# A fitted model's guesses (not calculations)

ML-r²SCAN+rVV10 run on PtTeI2 [P21/m, #11], (110) slab finished: E_surf = 0.24 J/m^2
ML-DD-RSH-CAM run on Ga2S3 (digallium trisulfide) [Cc, #9], Fe dopant on a Ga site (remark: further charges may be stable) finished: (0/-1) CTL above the VBM = 1.32 eV
ML-r2SCAN meta-GGA run on Sr3Mn/ZrO2 interface (remark: a learned potential made the glass; this method failed a lab check) finished: Φm,eff = 3.55 eV
ML-r2SCAN meta-GGA run on Sr2MgUO6 [Fm-3m, #225], neutral Sr monovacancy, strontium-rich environment finished: formation energy = 8.89 eV
ML-r2SCAN meta-GGA run on Sc3RuC3 [Cmcm, #63], (001) slab finished: electron work function = 3.72 eV
ML-r²SCAN+rVV10 with HSE06 band edges run on P4/nmm WO3(001) with a P2/c GdTaO4(010) overlayer (remark: 4f levels left out) finished: valence band offset Ev(GdTaO4) − Ev(WO3) = 0.43 eV
ML-r2SCAN meta-GGA run on melt-quenched amorphous Zn0.32Mg0.27Ga0.23In0.18O1.2 (remark: a learned potential made the glass) finished: static dielectric constant = 12.3
ML-r²SCAN+rVV10 run on I4/mmm Mn3Ga(112) on a P42/mnm SnO2(100) substrate (remark: this method failed a lab check) finished: interface separation energy = 2.31 J/m^2